Surrogate-model predictions

estimated r2SCAN+rVV10 predicts that Fm-3m Cs2PtCl6(111) on R-3m RbDyO2(0001) has a W_sep of 0.44 J/m².